The following values are all machine-learning estimates of the named functional's results, rather than calculations or measurements. Some random noise has been added.

Here the association energy (positive means attraction) for neutral pair from neutral constituents for a complex of Zn in an interstitial position and a Si-for-W substitution in tungstenite (tungsten disulfide) (P6_3/mmc) is given by ML-estimated DFT-HSE06 as 2.40 eV.
As for a substitutional sulfur atom at the interface of Si (111) with an overlayer of Li (remark: an idealized interface), the segregation energy (negative when the best interface site is more stable than a site inside the semiconductor) with ML-estimated DFT-r2SCAN comes out at -3.3 eV.
System: Ge containing an extra niobium atom between lattice sites attached to a complex of one vacancy and four Se on adjoining lattice sites (remark: all defects neutral); functional: ML-estimated DFT-HSE06; interstitial trapping energy: 1.8 eV.
The value we adopt for the ML-estimated r2SCAN+rVV10 interfacial work of separation (both surfaces relaxed, impurity retained by the one that binds it more strongly) of an interface holding 8.3 atoms of oxygen per square nanometre between Ba (110) and MgSiN$_{2}$ (100) (β-NaFeO2 structure) (remark: this method failed its lab check) is 1.5 J/m2.
System: the Al (111)/MgF$_{2}$ (110) (rutile structure) interface after the addition of nitrogen at a coverage of 0.58 ML (remark: not checked against measurements); functional: ML-estimated DFT-r2SCAN; relaxed separation energy per unit area: 0.66 J/m2.
The table lists the ML-estimated DFT-r2SCAN segregation energy (energy change on moving the dopant from inside the semiconductor to its most stable interface site) for BaGe$_{6}$ on Si (001) with a single niobium interstitial at the interface (remark: an idealized interface) as -2.1 eV.
The ML-estimated DFT-HSE06 value of the total cluster binding energy for a vacancy with one As and three S on neighbouring lattice sites in diamond-cubic Ge (#227) (remark: all defects neutral) is 7.9 eV.
In ML-estimated DFT-r2SCAN, the interfacial dopant segregation energy associated with the NbO (relaxed from COD 1010410)/Si (111) interface with substitutional nitrogen on the Si site (remark: an idealized interface) is -3.0 eV.
The pair binding energy (positive = bound) for neutral defects obtained with ML-estimated DFT-HSE06 for a pair made of a Zn-on-Ge substitution and a Fe-on-Ge substitution (Zn_Ge–Fe_Ge) in zinc blende Si0.5Ge0.5 (ordered mixed crystal) is 0.18 eV.
At the ML-estimated DFT-HSE06 level, the pair binding energy (energy of the isolated neutral defects minus that of the neutral pair) for boron on the W sublattice adjacent to a single vanadium adatom in ML WSe$_{2}$ is 4.9 eV.
We report the ML-estimated DFT-HSE06 binding energy (positive if they attract) (between neutral defects) for the C_O-Au_i associate in B4 zinc oxide as 1.6 eV.
The ML-estimated r2SCAN+rVV10 prediction for the relaxed interfacial work of separation of Au (001) on NaF (001) (rock salt structure) with 11.5 carbon atoms per square nanometre trapped beneath the film (remark: this method failed a lab check: a work of adhesion's change between two substrates) is 0.4 J/m2.
The ML-estimated DFT-HSE06 value of the binding energy Eb (positive means attraction) for neutral pair from neutral constituents for a pair made of Ba replacing Si and Au replacing Si (Ba(Si)–Au(Si)) in 4H-SiC (P63mc) is 0.8 eV.
The ML-estimated DFT-HSE06 number for the pair binding energy for neutral defects (> 0 is attractive) of the Co_{B}–Zr_{i} pair in h-boron nitride is 4.2 eV.
Applied to the RuAl (110)/NaCl (110) (rock salt structure) stack with 8.2e14 fluorine atoms per square centimetre between the layers (remark: not checked against measurements), ML-estimated DFT-r2SCAN gives the work of separation after relaxation as about 0.03 J/m2.
For reference, the ML-estimated DFT-HSE06 pair binding energy (positive = bound) for neutral defects for Au on Si's site next to Be on Si's site in diamond cubic Si (Fd-3m) is about 1.2 eV.
Our ML-estimated DFT-HSE06 estimate of the incremental interstitial binding energy for zinc at an interstitial site held at a complex of one vacancy and three In on adjoining lattice sites in diamond cubic Si (Fd-3m) (remark: all defects neutral) is 2.45 eV.
Estimated interfacial work of separation for Pt (001) deposited over carbon at an areal density of 4.4 nm^-2 on KCl (110) (rock salt structure) (remark: this method failed a lab check: a work of adhesion's change between two substrates) (ML-estimated r2SCAN+rVV10): 0.7 J/m2.
